| Compound | Functional | Interface energy [J/m²] |
|---|---|---|
| YPt2 on 3C-SiC(001) | ML-r²SCAN | 1.11 |
| Nb3Sb/AlGaN2(0001) interface | ML-r²SCAN | 0.88 |
| ScP/O-terminated diamond(001) interface | ML-r²SCAN | -3.79 |
| ScIr2/AlGaSb2(001) interface | ML-r²SCAN | 0.43 |
| ErH2/GaN(000-1) interface | ML-r²SCAN | 0.59 |
| La3Sn7/Si(001) interface, with segregated Ga | ML-r²SCAN | 0.55 |
| LaIr5/BeTe(001) interface | ML-r²SCAN | -0.49 |
| ErPt3/Ge(110) interface | ML-r²SCAN | 0.17 |
| MnSi/CdZnTe2(001) interface | ML-r²SCAN | 2.11 |
| PtGa2 on Ga2AsP(001) | ML-r²SCAN | 0.98 |
| RhSn/Cd2SeTe(001) interface | ML-r²SCAN | 0.85 |
| Pt2Sn3/4H-SiC(000-1) interface | ML-r²SCAN | 1.31 |
| Pt3In on Si(001), with segregated Ge | ML-r²SCAN | -0.89 |
| RuO2 on c-BN(001) | ML-r²SCAN | -1.60 |
| PtSn4/BAs(110) interface | ML-r²SCAN | 1.09 |
| Ru2P/AlGaN2(000-1) interface | ML-r²SCAN | 2.10 |
| VNi2 on AlGaN2(000-1) | ML-r²SCAN | 1.74 |
| α-FeSi2/GaAs(110) interface | ML-r²SCAN | 1.81 |
| HfGa2 on Si(001), with segregated Ge | ML-r²SCAN | 1.02 |
| PdSb2/AlSb(001) interface | ML-r²SCAN | 0.73 |
| ZrH/H-terminated diamond(001) interface | ML-r²SCAN | 1.69 |
| CaGe/GaN(10-10) interface | ML-r²SCAN | 0.91 |
| YIr on ZnS(001) | ML-r²SCAN | -0.81 |
| TaCr2/GaP(110) interface | ML-r²SCAN | 0.88 |